Estimates, from a fitted model

# ML-estimated formation enthalpy [eV per atom]; ML-estimated bulk modulus B [gigapascals]; ML-estimated Young modulus [gigapascals]; ML-estimated Debye temperature θ_D [K]; ML-estimated heat conductivity [W/(m K)]
CaH3: -0.47, 43, 80, 584, 6.6
Pd2Te3: -0.36, 70, 73, 208, 20
BaH4Ni: -0.40, 36, 59, 307, 8
Ag9NaSe5: -0.23, 54, 35.4, 153, 0.24
Li2Sr: -0.02, 12, 11.1, 197, 31
B0.1Sc1.9O3: -3.9, 190, 220, 684, 8
BaCl4Sr: -2.9, 32, 35.1, 217, 1.2
Li3Se: -1.2, 32, 56, 392, 15
Si6Pt2: -0.19, 140, 139, 345, 17
hexagonal Cu4FeY (P6/mmm): -0.14, 120, 124, 318, 19
Sr(HF2)2 (Fddd): -2.8, 40, 44.5, 333, 2.1
C5Fe2Yb4: -0.35, 110, 141, 307, 4.7
Cu5Te3 (I4/mcm): -0.14, 70, 63, 215, 9
cubic Eu2MnO4 (Fd-3m): -3.0, 140, 127, 355, 4.0
NiO8Sb5: -1.4, 53, 66, 278, 2.2
Pd3Ba: -0.49, 90, 91, 218, 37